Estimated by a model fitted to DFT

* ferroelectric orthorhombic HfO2, substitutional W on the Hf site next to an extra Cu atom between lattice sites: estimated HSE06 pair binding energy for a Fermi level at the host's own trapped hole's level -0.6 eV